Estimates, from a fitted model

For each compound: ML-estimated band gap [eV]; ML-estimated fusion temperature [K]; ML-estimated static dielectric constant ε(0); ML-estimated bulk modulus B [GPa]; ML-estimated Debye temperature Θ_D [kelvin]
ordered SnTe₀.₅Se₀.₅ (space group R3m, #160) 0.39 931 44 38.8 172
RbCl3 3.30 421 5.6 10.1 149
La1.97Ce0.03Ga0.33SbS5 1.85 1416 23 53 261
CdCl₁.₈Br₀.₂ 5.52 827 9 23.5 178
Li₃PrAs₂ (lithium praseodymium arsenide) 0.87 1564 22 53 366
AuLuSeSO (space group P4/nmm, #129) 1.24 1290 20 61 186
NaGaSnS4 2.78 967 8 22.8 211
In0.78Ga0.22P 1.64 1298 12 72 326
Cs₃P₂Cl₉ 3.29 733 9 11.8 157
La₂TiTe₅ (lanthanum titanium telluride) (space group Pnma, #62) 0.21 1618 26 52 212
Na₃YI₆ (sodium yttrium iodide) 3.89 806 6.7 12.1 131
Cd₃AsS₄Cl (space group P6₃mc, #186) 2.59 1024 14 38.6 213
Na₂CaFe₀.₄V₃.₆O₁₂ 2.05 1148 9 58 405
Sn0.15Te0.85I4 1.31 485 9 10.3 98.7
K₃In₃Sn₇O₂₀ (potassium indium tin oxide) 3.51 1867 11 107 401
Pb₀.₉₈Sn₀.₀₂Se (lead tin selenide) 0.18 1325 270 52 167
SnLiAsO₅ (space group Pnma, #62) 4.53 1485 9 83 452
Eu₂AsBiSe₅ 0.97 1184 29 42.0 187
Ga0.99C0.01Br2 3.86 534 6.6 12.7 130
Sb₂Ru₀.₂Os₀.₈ 0.21 1491 30 129 331
In₂Te₀.₃Se₂.₇ 1.56 1122 12 27.6 169
Li2ZnSiTe4 1.88 976 9 31.0 189
Na₂Si₁.₈Ge₀.₂O₅ (space group P2₁/c, #14) 6.22 1212 5.5 55 507
RbSmCdSe₃ (rubidium samarium cadmium selenide) 2.43 1352 12 26.8 174